ML-r²SCAN+rVV10 gives a (1 0 2̄) slab of monoclinic SbAs₃Te₆ [P2₁/m] (from the bulk band edges) an ionization potential of 4.79 eV. ML-HSE06 gives a (1 0 1) slab of tetragonal K₂HgSe₂ [I4/mmm] (from the bulk band edges) an ionization potential of 4.45 eV. ML-r²SCAN+rVV10 gives a (1 0 2) slab of tetragonal Cs₄CuGaTe₄ [P4̄2m] (from the bulk band edges) an ionization potential of 3.37 eV. ML-HSE06 gives the (110) surface of Y3GeO7 [C2221] (from the bulk band edges) an ionization potential of 6.79 eV.